Surrogate-model predictions

Formula & Method & Work of separation per unit area [J/m^2] \\
\hline
YB$_{12}$ (100)/RuO$_2$ (100) stack & ML-predicted r²SCAN+rVV10 & 3.7 \\